Approximate values from a learned model for known or invented materials (not first-principles results):

Within ML-r2SCAN+U and HSE06, Ce(FCO2)3 (R3m) is found to have a low-frequency dielectric constant of 7. Within ML-r2SCAN, MgTi2O10P2 (P21/c) is found to have a low-frequency dielectric constant of 12. GaLiSr2Si3CN8 (Pban) was studied in ML-r2SCANh, where its low-frequency dielectric constant equals 11. Within ML-r2SCAN and r2SCAN+rVV10, SnCs2Cl6 (Fm-3m) is found to have a low-frequency dielectric constant of 5.1. Within ML-r2SCAN+U and HSE06, FeAsO4 (Cmmm) is found to have a low-frequency dielectric constant of 19. Sc2Pu3Li2P6S22 (P42/m) was studied in ML-r2SCAN and r2SCAN+rVV10, where its low-frequency dielectric constant equals 11. Within ML-r2SCANh, Sr2Ca2U2C3N3 (P41) is found to have a low-frequency dielectric constant of 24. V2Cu2BaO8 (Immm) was studied in ML-r2SCAN+U, with HSE06's ε∞, where its low-frequency dielectric constant equals 11. CaCd(AsO4)(OH) (P212121) was studied in ML-r2SCAN, where its low-frequency dielectric constant equals 10. Within ML-HSEsol, Na3SbTe4 (I-43m) is found to have a low-frequency dielectric constant of 16. Cs4BaCl6 (R-3c) was studied in ML-r2SCAN+rVV10 and HSE06, where its low-frequency dielectric constant equals 5.9. Tl4Sn2RuSi2O9 (I4/mmm) was studied in ML-r2SCANh, where its low-frequency dielectric constant equals 24.